Estimated by a model fitted to DFT

Formula, Functional, Remark, Ideal work of separation (W_sep) [J/m²]
I4/m Nb4N5(100) on R-3m CuGaO2(01-12), ML-r2SCAN+rVV10, this method failed a lab check: work of separation, 1.21
P-3m1 SrMg2N2(10-11) on P-3m1 SrMg2As2(10-11), ML-r2SCAN+rVV10, -, 0.93
Mg3Nb6O11(11-20)/CaCN2(01-12), ML-r2SCAN+rVV10, -, 1.01
NdCd(110)/CaNb2O6(010), ML-r2SCAN+rVV10, this method failed a lab check: work of separation, 1.56
P21/c HfO2(10-1) on I-42d CuInS2(101), ML-r2SCAN+rVV10, -, 1.16
P4/mbm V3B2(110) on P4mm BaTiO3(210), ML-r2SCAN+rVV10, this method failed a lab check: work of separation, 2.73
Au2O3(010)/BP(110), ML-r2SCAN+rVV10, -, 3.05
P-3m1 Pr2O3(0001) on R-3 MgTiO3(0001), ML-r2SCAN+rVV10, -, 1.23
P63mc CdBr2(0001) on I4/mmm Ba2HfS4(110), ML-r2SCAN+rVV10, -, 0.17
Pnma SrNbO3(010) on Pm-3m TbMg(100), ML-r2SCAN+rVV10, -, 2.53
Fddd TiSi2(111) on Fm-3m ThO2(110), ML-r2SCAN+rVV10, this method failed a lab check: work of separation, 0.98
P4/mbm Nb3B2(111) on P63/mmc Ru(10-10), ML-r2SCAN+rVV10, -, 5.88